Machine-learning estimates for possibly hypothetical materials (not calculations).

- tetragonal MgZnTe$_{2}$ (magnesium zinc telluride) [P-42$_{1}$m, No. 113]: ML-r2SCAN+rVV10 formation energy per atom -0.7 eV/atom
- Ti$_{2}$Ga/Cd$_{2}$SeTe(110): ML-r2SCAN with HSE06 band edges (remark: this method failed a lab check) Schottky barrier to the conduction band -0.4 eV
- perovskite GdGaO$_{3}$(100) with a cubic CoSi(110) overlayer: ML-r2SCAN+rVV10 with HSE06 band edges (remark: this method failed a lab check; 4f levels left out) Schottky barrier to the conduction band 1.8 eV
- orthorhombic Cs$_{2}$Ca$_{3}$Nb$_{6}$I$_{4}$O$_{22}$ [Pnna, No. 52], nitrogen dopant on an oxygen site (NO), in the growth that favours it most: ML-r2SCAN with HSE06 band edges (remark: further charges may be stable) formation energy ΔE$_{f}$ with the Fermi level at the center of the bandgap 3.5 eV
- monoclinic FePS [P2$_{1}$/c, No. 14], interstitial hydrogen ($\mathrm{H_{i}}$): ML-r2SCAN with HSE06 band edges (remark: further charges may be stable) charge-state transition level (+1/0) referenced to the VBM 1.0 eV
- monoclinic Ba$_{3}$Sr$_{6}$Sc$_{4}$In$_{8}$O$_{27}$ [C2, No. 5]: ML-HSE optical permittivity ε$_{opt}$ 3.9
- amorphous Ca51Al39H10 at 2.081 g/cm³: ML-r2SCAN+rVV10 (remark: a learned potential made the glass) formation energy E$_{f}$ -0.1 eV/atom
- Ti5Ge3 on 6H-SiC(000-1): ML-r²SCAN interface energy E$_{int}$ 2.0 J/m²